Surrogate-model predictions

ML-r2SCAN+rVV10 run on interface between TiN(001) and B-ended W₂B(001) (CuAl2 type) (remark: this method has passed no lab check, and failed one on pairs that react) finished: ideal work of separation = 2.18 J m⁻²
ML-r2SCAN+rVV10 run on SiO₂(101) [P4₁2₁2]/rhombohedral AlF₃(0001) finished: ideal work of separation = 2.61 J m⁻²
ML-r2SCAN+rVV10 run on P63/mmc Be(10-11) on P63/mmc Ti2InN(0001) finished: ideal work of separation = 4.46 J m⁻²
ML-r2SCAN+rVV10 run on cubic Al(111)/cubic Pt(100) finished: ideal work of separation = 5.33 J m⁻²
ML-r2SCAN+rVV10 run on interface between Mg(0001) and Mg-ended KMgF₃(001) (cubic perovskite type) (remark: this method failed a lab check: a work of adhesion's change between two substrates) finished: ideal work of separation = 0.35 J m⁻²
ML-r2SCAN+rVV10 run on interface between Ti(0001) and Si-ended Mo₅Si₃(110) (W5Si3 type) (remark: this method has passed no lab check, and failed one on pairs that react) finished: ideal work of separation = 4.65 J m⁻²
ML-r2SCAN+rVV10 run on cubic V(111)/cubic C(111) (remark: this method failed a lab check: work of separation) finished: ideal work of separation = 6.3 J m⁻²
ML-r2SCAN+rVV10 run on cubic InAs(111)A/rhombohedral Sb₂Te₃(0001) finished: ideal work of separation = 0.43 J m⁻²